ML estimates for possibly hypothetical materials.

[ML-r2SCAN+rVV10] NaGeCl3 in R3m, no. 160: centroid of the phonon DOS = 138 cm-1
[ML-r²SCAN] NiPd14Ag in Amm2: imaginary part of the dielectric constant due to interband transitions at 5 eV = 5.19
[ML-r²SCAN] BeNaAsO4 in I-4, no. 82: atomic volume = 12.1 Å3/atom
[ML-r²SCAN] AlCuIrCr in F-43m, no. 216: absorption cross section per particle volume (C_abs/V) for a small sphere immersed in water, 700 to 1350 nm = 4.14 μm²/μm³
[ML-r²SCAN] Pt2Pd6Ni in C2/m, no. 12: elastic tensor component C33 = 276 GPa
[ML-r²SCAN] Zn8Zr3Ni in R3m, no. 160: Young's modulus = 157 GPa
[ML-r²SCAN] Sn7Ag19Zn3Y3 in P4/mmm, no. 123: ρλ = 21.1 ×10⁻¹⁶ Ω m²
[ML-r2SCAN shifted to the HSE06 gap] SrAu2S4O16 in Fddd, no. 70: birefringence at 589 nm = 0.32